# Estimates from a network trained on simulations for materials that may not exist

ML-r2SCAN+rVV10 predicts that amorphous B$_{82}$Si$_{18}$ (mass density 2.599 g cm⁻³) (remark: a learned potential made the glass) has a modulus of elasticity in tension of 291 GPa. ML-DFT (r2SCAN) gives Sr$_{2}$In$_{5}$Sn in I4mm, #107 a predicted band gap of 0.0 eV. ML-DD-RSH-CAM with spin-orbit coupling predicts that K$_{3}$Ta$_{2}$SbO$_{6}$F$_{6}$ in Cmmm, #65 has a predicted band gap of 6.7 eV. ML-r2SCAN+rVV10 predicts that the (112) facet of Tl$_{3}$Ga$_{5}$Te$_{8}$ in P422, #89 has an ionization potential of 5.1 eV. ML-DFT (r2SCAN) gives the (11$\bar{2}$0) facet of Al$_{2}$TeO$_{6}$ in P321, #150 a specific surface energy of 1.8 J/m2. ML-DFT (r2SCAN) predicts that Ca$_{2}$PuZrN$_{4}$ in P2/m, #10 (remark: without LO-TO splitting) has a highest phonon wavenumber at q = 0 (without LO–TO splitting) of 585 cm-1. ML-DFT (r2SCAN) gives a crystalline Nb$_{3}$Au/Al$_{2}$O$_{3}$ gate stack (remark: a learned potential made the glass) a W$_{sep}$ (unrelaxed) of 2.7 J/m2. ML-hybrid DFT (HSE06) predicts that strontium zirconium selenide in Pnma, #62 has a predicted band gap of 1.0 eV.